interface between CuZn(110) and Sr-terminated SrZrO3(101) by ML-r2SCAN+rVV10 (remark: this method failed a lab check) => separation work 1.0 J m⁻²